Estimates, from a fitted model

Columns: ML-estimated forbidden gap [eV]; ML-estimated bulk modulus K [gigapascals]; ML-estimated melting point [kelvins]; ML-estimated Debye temperature [K]; ML-estimated highest zone-centre phonon frequency [cm⁻¹]
Cd₀.₁Al₀.₉Te₀.₀₄As₀.₉₆, 2.14 73 1600 347 391
Cs₂P₄S₇, 2.81 12.0 660 166 557
BN0.02As0.98, 1.66 143 1900 656 761
orthorhombic CsPbBr₂Cl (Pnma, No. 62), 2.49 16.8 770 127 161
monoclinic Sr₂Ni₀.₂₂Zn₀.₇₈TeO₆ (C2/m, No. 12), 4.06 137 1800 385 764
Tl3NbS3.4Se0.6, 1.97 24.1 920 131 425
SrPtI₄, 1.73 17.8 830 115 185
Fe₂MoO₆, 1.72 175 1400 517 849